Every entry in this file is a machine-learned estimate of what the listed functional would return, not a calculated or measured result. Some random noise has been added.

Method: surrogate HSE06; property: pairing energy (isolated neutral defects minus neutral pair, positive if bound); structure: one Al atom in an interstitial position adjacent to N at an interstitial site in SiGe, ordered as zinc blende (the real alloy is random); value: 2.95 eV.
Next is the Ta_i defect directly beside the Sr_Si substitutional defect in Si, where surrogate HSE06 puts the neutral binding energy (referenced to the two isolated neutral defects, positive if pairing is favoured) at 2.98 eV.
Result for Ni at an interstitial site as a nearest neighbour of one Sc atom in an interstitial position in SiGe, surrogate HSE06 level, pairing energy (isolated neutral defects minus neutral pair, positive if bound): 0.94 eV.
Note that the surrogate HSE06 neutral-state binding energy for Ge containing substitutional Ca and interstitial Cu as nearest neighbours is about 2.4 eV.
Evaluating the pairing energy (isolated neutral defects minus neutral pair, positive if bound) for the Fe_i defect next to one Br atom in place of a host Ge atom in SiGe (F-43m) with surrogate HSE06 gives 1.7 eV.
Surrogate HSE06 puts the pair stabilization energy (energy saved by combining two neutral defects into a neutral complex) for the 1NN complex of the O_i defect with Pd occupying one Ge site in Ge at about 0.6 eV.
For the pair binding energy (neutral charge states, negative if unbound) of Na at an interstitial site immediately neighbouring substitutional In on the Si site in SiGe, surrogate HSE06 yields 1.6 eV.
For Cu on the Si sublattice in the first coordination shell of one Zr atom in an interstitial position in silicon, the pairing energy (isolated neutral defects minus neutral pair, positive if bound) at the surrogate HSE06 level of theory is 2.29 eV.
Within the surrogate HSE06 approximation, the pair binding energy (energy of the isolated neutral defects minus that of the neutral pair) for the N_Si substitutional defect immediately neighbouring Co on the Ge sublattice in SiGe, ordered as zinc blende (the real alloy is random) takes the value 1.7 eV.
The surrogate HSE06 result for the neutral binding energy (referenced to the two isolated neutral defects, positive if pairing is favoured) of B at a site normally held by Ge with substitutional Y as its nearest neighbour in germanium is about 1.1 eV.
The pairing energy (isolated neutral defects minus neutral pair, positive if bound) that surrogate HSE06 assigns to Ag occupying one Ge site and W occupying one Si site in adjacent positions in the SiGe (F-43m) lattice is 0.8 eV.
Going by surrogate HSE06, the defect-pair binding energy for a complex of a single S interstitial and B on the Ge sublattice at nearest-neighbour separation in SiGe, ordered as zinc blende (the real alloy is random) (remark: all defects neutral) should be about 0.6 eV.
Question: For interstitial H and a single Cr interstitial side by side in SiGe, ordered as zinc blende (the real alloy is random), what is the neutral complex binding energy in surrogate HSE06? Answer: 1.7 eV.
